Machine-learning estimates, not calculations

surrogate r2SCAN+rVV10 predicts that AuI (001) [P42/ncm] on top of CuGaO2 (01-12) [R-3m] has a work per unit area to separate the interface into two free surfaces of 0.34 J m⁻².
surrogate r2SCAN+rVV10 gives Nb(110) on Ta3N5(110) (pseudobrookite structure) (remark: this method failed its lab check) a reversible work per unit area to separate the interface into two free surfaces of 2.96 J m⁻².
surrogate r2SCAN+rVV10 predicts that the interface between AgMg (110) and Al-terminated Ta2AlC (0001) (remark: this method has passed no lab check, and failed one on pairs that react) has a reversible work per unit area to separate the interface into two free surfaces of 2.4 J m⁻².
surrogate r2SCAN+rVV10 gives Fm-3m CaF2(110) on R-3c LaAlO3(01-12) a work per unit area to separate the interface into two free surfaces of 1.12 J m⁻².
surrogate r2SCAN+rVV10 gives GeS (100) [Pnma] on top of Ag5SbS4 (110) [Cmc21] a work per unit area to separate the interface into two free surfaces of 0.34 J m⁻².
surrogate r2SCAN+rVV10 gives Pm-3m HoRh(110) on Pm-3m LaAlO3(110) (remark: this method failed a lab check: work of separation) a work per unit area to separate the interface into two free surfaces of 1.81 J m⁻².
surrogate r2SCAN+rVV10 predicts that LaRh2 (110) [Fd-3m] on top of Si3Ge (112) [P-4m2] [diamond structure (110)] (remark: this method failed a lab check: work of separation) has a work per unit area to separate the interface into two free surfaces of 3.57 J m⁻².
surrogate r2SCAN+rVV10 gives W2C (101) [Pbcn] on top of Co (110) [Fm-3m] a work per unit area to separate the interface into two free surfaces of 5.04 J m⁻².
surrogate r2SCAN+rVV10 predicts that I4/mcm Ta5Ge3(110) on P-3m1 La2O2Se(0001) (remark: this method failed a lab check: work of separation) has a work per unit area to separate the interface into two free surfaces of 2.1 J m⁻².
surrogate r2SCAN+rVV10 predicts that the interface between Cu (001) and SrF2 (110) (remark: this method failed a lab check: a work of adhesion's change between two substrates) has a reversible work per unit area to separate the interface into two free surfaces of 0.44 J m⁻².
surrogate r2SCAN+rVV10 gives PdGa (100) [P213] on top of YN (100) [Fm-3m] (remark: this method failed a lab check: work of separation) a work per unit area to separate the interface into two free surfaces of 1.81 J m⁻².
surrogate r2SCAN+rVV10 predicts that Ni3P (110) [I-4] on top of MgF2 (100) [P42/mnm] (remark: this method failed a lab check: work of separation) has a work per unit area to separate the interface into two free surfaces of 0.36 J m⁻².